| Formula | Theory | Remark | DC dielectric constant |
|---|---|---|---|
| Ge0.57Se0.43 glass | ML-r²SCAN | a learned potential made the glass | 21.5 |
| amorphous Zn49Sn29Ga22 oxide | ML-r²SCAN | a learned potential made the glass | 13.7 |
| BYSiOxNy glass (B:Y:Si = 51:29:20, O:N = 58:42) | ML-r²SCAN | a learned potential made the glass | 10.0 |
| glassy Ca0.56Ta0.44 (3.029 g/cc) | ML-r²SCAN | a learned potential made the glass | 15.6 |
| Al0.79Ga0.21O1.5 glass | ML-r²SCAN | a learned potential made the glass | 9.2 |
| amorphous Ti58Co42 oxide | ML-r²SCAN | a learned potential made the glass | 24.1 |
| amorphous Ti38Te44Se11S7 | ML-r²SCAN | a learned potential made the glass | 23.0 |
| amorphous Zn57Al43 oxide | ML-r²SCAN | a learned potential made the glass | 10.3 |